Surrogate-model predictions

crystal, method, remark, interfacial work of separation [J/m2]
cubic CuI(111)B with a hexagonal BN(0001) overlayer, ML-predicted r²SCAN+rVV10, -, 0.26
interface between Ir(111) and NbN(110), ML-predicted r²SCAN+rVV10, "this method has passed no lab check, and failed one on pairs that react", 4.1
CdAs2(100) with a Sc5Si3(0001) overlayer, ML-predicted r²SCAN+rVV10, this method failed a lab check: work of separation, 2.31
Pm-3m NiAl(110) on Pnma NdRhO3(001), ML-predicted r²SCAN+rVV10, this method failed a lab check: work of separation, 2.78
Si(100) with a CoAl(110) overlayer, ML-predicted r²SCAN+rVV10, this method failed a lab check: work of separation, 3.22
Ba2CaWO6(110) with a CoGe(001) overlayer, ML-predicted r²SCAN+rVV10, this method failed a lab check: work of separation, 1.7
P-3m1 SiTe2(0001) on P212121 GeF2(101), ML-predicted r²SCAN+rVV10, this method failed a lab check: work of separation, 0.18
Pm-3m LaMg(100) on P63/mmc C(0001), ML-predicted r²SCAN+rVV10, -, 1.14
interface between Pb(111) and PbF2(110), ML-predicted r²SCAN+rVV10, this method failed a lab check: a work of adhesion's change between two substrates, 0.34
YIr2(110) with a Sn(110) overlayer, ML-predicted r²SCAN+rVV10, -, 3.09
Y2Si2O7(010) with a ZrTe(10-11) overlayer, ML-predicted r²SCAN+rVV10, this method failed a lab check: work of separation, 1.32
P213 CoSi(100) on P63/mmc Ti2GaN(0001), ML-predicted r²SCAN+rVV10, -, 4.72